Neural-network predictions for known or invented materials (not first-principles results)

Crystal & Space group & System & Functional & Remark & Result \\
\hline
(110) tetragonal Al4Ga3AgSr2 surface & P-4m2 & - & ML-r²SCAN & - & surface energy γ 0.9 J m⁻² \\
Al2TaN3 & P3m1 & - & ML-r²SCAN & - & formation energy from the elements -1.4 eV/atom \\
Ag2Zn2Al3 & C2/m & (11-1) surface & ML-r²SCAN & - & surface energy γ 0.8 J m⁻² \\
Ir3La deposited on a-HfO2 & - & - & ML-r²SCAN & a learned potential made the glass; this method failed a lab check & effective work function (EWF) 3.7 eV \\
P63/mmc WSe2(0001) on Cmce Sb(010) & - & - & ML-r2SCAN+rVV10 with HSE06 band edges & - & valence band offset of WSe2 with respect to Sb -0.8 eV \\
monolayer α-In2Se3 (tetrahedral In down) on ZrC(100) & - & - & ML-r2SCAN+rVV10 with HSE06 band edges & this method failed a lab check & n-type Schottky barrier 0.2 eV \\
(001) tetragonal In2AgAsSe2 surface & I-4m2 & - & ML-r2SCAN+rVV10 & - & ionization potential 5.5 eV \\
ZrIr2 contact to SiGe (100) & - & - & ML-r²SCAN & - & interface energy 0.2 J m⁻² \\
monoclinic SnCa3O6 & P21 & - & ML-r²SCAN & - & estimated band gap 3.5 eV \\
MgS/ZnS0.5Se0.375Te0.125 heterojunction, pseudomorphic on Ge(110) & - & - & ML-HSE06 + spin-orbit coupling & this method failed a lab check & valence band offset of MgS with respect to ZnS0.5Se0.375Te0.125 -1.7 eV \\
tetragonal Mo6NaSb2 & I4/mmm & - & ML-r²SCAN & - & bulk modulus K 97 GPa \\
monoclinic Bi2Sr2O5 & P21/m & N_O defect & ML-HSE06 & further charges may be stable & (0/−) defect level above the top of the valence band 1.5 eV \\